Surrogate-model predictions

theta-Al2O3 in C2/m, interstitial Al next to interstitial H; ML-estimated HSE; pair binding energy (Al_i••• + H_i• ⇌ (Al_i-H_i)••••, energy released on pairing) -1.26 eV
HfO2 in Pca21, Sr on Hf's site next to W on Hf's site; estimated HSE (remark: shallow levels aren't counted); (0/-) charge transition level below the CBM 2.66 eV